formula & method & remark & barrier height for electrons going from the first layer to the second layer [eV] \\
\hline
β-Ga1.5Al0.5O3/β-Al0.75In0.5Ga0.75O3 on a (001) β-Al0.5Ga1.5O3 substrate & an ML model of a dielectric-dependent hybrid with spin–orbit coupling & this method failed a lab check & -0.4 \\
β-Al0.75In0.5Ga0.75O3/β-Ga1.75In0.25O3 on a (−201) β-Ga2O3 substrate & an ML model of a dielectric-dependent hybrid with spin–orbit coupling & this method failed a lab check & -0.2 \\
SrZrO3/KNbO3 on K0.5Ag0.5TaO3(001) & an ML model of a dielectric-dependent hybrid with spin–orbit coupling & this method failed a lab check & -2.6 \\
K0.5Na0.5SbO3/Sr0.5Ca0.5Sn0.25Ti0.75O3 on SrTi0.5Ge0.5O3(001) & an ML model of a dielectric-dependent hybrid with spin–orbit coupling & this method failed a lab check & 2.2 \\
Pb0.5Ca0.5HfO3/Ba0.5Sr0.5Hf0.25Sn0.75O3 on a (001) BaHf0.75Sn0.25O3 substrate & an ML model of a dielectric-dependent hybrid with spin–orbit coupling & this method failed a lab check & -1.2 \\
SrGeO3/CaSnO3 on a (001) SrHfO3 substrate & an ML model of a dielectric-dependent hybrid with spin–orbit coupling & this method failed a lab check & 1.6 \\
NaTaO3/Ba0.5Ca0.5Zr0.25Ge0.75O3 on a (001) PrScO3 substrate & an ML model of a dielectric-dependent hybrid with spin–orbit coupling & this method failed a lab check & 0.2 \\
β-Al1.25Ga0.75O3/β-Al0.25In0.25Ga1.5O3 on β-Al0.25Ga1.75O3(−201) & an ML model of a dielectric-dependent hybrid with spin–orbit coupling & this method failed a lab check & -1.0 \\